Machine-learning estimates, not calculations

1. alpha-quartz GeO2 (P3121), single I atom replacing O in the first coordination shell of a single Ba atom replacing Ge: ML-predicted HSE06 (remark: shallow levels aren't counted) CBM-referenced depth of ε(+1/0) 3.14 eV
2. 2H-AlN, C at an interstitial site with an interstitial Li atom as its nearest neighbour: ML-predicted HSE06 (remark: shallow levels aren't counted) transition level below conduction band (+3/+2) 4.55 eV
3. α-quartz SiO2, S_O substitution beside phosphorus replacing a silicon atom: ML-estimated HSE06 (remark: shallow levels aren't counted) depth of the +1/-1 level below the CBM 2.23 eV
4. silicon, one Re atom in place of a host Si atom next to Sn substituting for Si: ML-estimated HSE06 (remark: shallow levels aren't counted) charge transition level (+3/+2) below the conduction band minimum 0.88 eV
5. β-Si3N4, As_N-Si_N complex: surrogate HSE06 (remark: shallow levels aren't counted) transition level below conduction band (+1/-1) 2.29 eV
6. β-Ga2O3, Sn at a Ga site beside a Si_O substitution: surrogate HSE06 (remark: shallow levels aren't counted) E_C − ε(+3/+1) 2.16 eV
7. bixbyite Y2O3, In_Y substitution paired with a missing O atom: ML-predicted HSE06 (remark: shallow levels aren't counted) charge transition level (-2/-3) below the conduction band minimum 0.02 eV
8. gallium(III) arsenide (GaAs), interstitial vanadium atom next to germanium replacing gallium: estimated HSE (remark: shallow levels aren't counted) charge-state transition level (3+/2+) under the CBM 1.3 eV
9. 4H-SiC, complex of a copper interstitial and a substitutional vanadium impurity at the carbon site: surrogate HSE06 (remark: shallow levels aren't counted) acceptor level (0/−) below Ec 0.21 eV